# ML estimates for possibly hypothetical materials (not simulated directly)

We ran ML-r2SCAN meta-GGA on NbHg2Ge in Pm and found that its reflectivity (450 nm) is 54.1 %.
We ran ML-r2SCAN meta-GGA on alforsite (barium chloride phosphate) and found that its vibrational free energy at 1000 K is -252 meV/atom.